ML-r2SCAN with HSE06 band edges predicts that a NiBi2/SiGe(110) Schottky junction (remark: this method failed a lab check) has an electron barrier of 0.75 eV.
ML-r2SCAN+rVV10 predicts that monolayer SnO on TaSe2 has a unrelaxed work of separation of 0.25 J/m².
ML-r2SCAN with HSE06 band edges gives a ScRh/GaN(10-10) Schottky junction (remark: this method failed a lab check) an electron barrier of 0.63 eV.
ML-r2SCAN+rVV10 predicts that melt-quenched amorphous Ti27.1Si11.1O32.8N29.1 (remark: a learned potential made the glass) has a density of 3.74 g/cm³.